{"formula": "amorphous Pr2Ta2O7 on 4H-SiC", "xc": "ML-r²SCAN with hybrid band edges", "remark": "a learned potential made the glass; this method failed a lab check; 4f levels left out", "conduction-band edge of Pr2Ta2O7 above that of 4H-SiC [eV]": 0.3}
{"formula": "rhombohedral antimony (Sb)", "sg": "R-3m", "case": "dilute limit of As doping", "xc": "ML-r²SCAN+rVV10", "solution energy relative to the elemental solute [eV]": 0.1}
{"formula": "triclinic Fe2O14P4Ra", "sg": "P-1", "xc": "ML-r²SCAN+U", "estimated energy gap [eV]": 2.9}
{"formula": "glassy Co-B-Zr-Mo (14 at.% B, 11 at.% Zr and 6 at.% Mo, balance Co)", "xc": "ML-r2SCAN", "remark": "a learned potential made the glass", "energy of formation from the elements [eV/atom]": 0.0}
{"formula": "tetragonal GaPd2SbTi2", "sg": "I-42d", "case": "Sb_i migration, path: the easiest", "xc": "ML-r²SCAN on a learned potential's paths", "migration barrier Em [eV]": 1.1}
{"formula": "triclinic Ga2O34Sn3Sr19Te6Zr6", "sg": "P-1", "xc": "ML-r2SCAN", "B0 [GPa]": 89}
{"formula": "P2/c ScTaO4(110) deposited on I-42d CuGaS2(101), fit 2", "xc": "ML-r²SCAN+rVV10 with HSE06 band edges", "valence-band edge of ScTaO4 above that of CuGaS2 [eV]": -3.1}
{"formula": "(1 0 3)-oriented tetragonal HOZr surface", "sg": "P4/mmm", "xc": "ML-r²SCAN+rVV10", "γ_surf [J/m^2]": 1.5}
{"formula": "monoclinic CrFGdO4", "sg": "C2/m", "xc": "ML-HSE06", "optical dielectric constant": 3.2}
{"formula": "orthorhombic Pd3Se8Ta2", "sg": "Pbam", "case": "F substituting for Se", "xc": "ML-r²SCAN with HSE06 band edges", "remark": "further charges may be stable", "(−/0) thermodynamic transition level above the valence band edge [eV]": 1.1}
{"formula": "B27.5Si14.8O31.8N26 glass", "xc": "ML-r2SCAN", "remark": "a learned potential made the glass", "static dielectric constant ε0": 4.6}
{"formula": "orthorhombic CrMo2Si6", "sg": "C222", "xc": "ML-HSE06", "optical dielectric constant": 24}